Estimated by a model fitted to DFT

Pt(111)/MgB2(10−11) stack; surrogate r2SCAN+rVV10 (remark: this method has passed no lab check, and failed one on pairs that react); ideal work of separation (W_sep): 3.9 J/m²
Pm-3m Ti3InN(111) on P63/mmc Tc(0001); surrogate r2SCAN+rVV10; separation work: 4.7 J/m²
V2AlC(0001) [P6_3/mmc]/Sn(100) [I4_1/amd] junction; surrogate r2SCAN+rVV10; separation work: 3.3 J/m²
TaGe2(0001) [P6_222]/SmRh(111) [Pm-3m] junction; surrogate r2SCAN+rVV10; separation work: 3.4 J/m²
P63/mmc Ti(10-11) on Pbcn W2C(101); surrogate r2SCAN+rVV10; separation work: 5.6 J/m²
CuInSe2(101) [I-42d]/ScNiSb(110) [F-43m] junction; surrogate r2SCAN+rVV10; separation work: 1.3 J/m²
HfB2(10-11) [P6/mmm]/Zr2InN(0001) [P6_3/mmc] junction; surrogate r2SCAN+rVV10; separation work: 4.4 J/m²
Ti(0001) [P6_3/mmc]/Bi2Ru2O7(111) [Fd-3m] junction; surrogate r2SCAN+rVV10; separation work: 6.4 J/m²
Pm-3m Ti3InN(111) on P63/mmc NiSb(10-11); surrogate r2SCAN+rVV10; separation work: 3.1 J/m²
Mo2N(001) [I4_1/amd]/IrF3(10-11) [R-3c] junction; surrogate r2SCAN+rVV10 (remark: this method failed a lab check: work of separation); separation work: 3.1 J/m²
MnPS3(001) [C2/m]/CdBr2(0001) [P6_3mc] junction; surrogate r2SCAN+rVV10; separation work: 0.2 J/m²
NiAl(111) [Pm-3m]/CdBr2(0001) [P6_3mc] [4H polytype] junction; surrogate r2SCAN+rVV10 (remark: this method failed a lab check: work of separation); separation work: 0.8 J/m²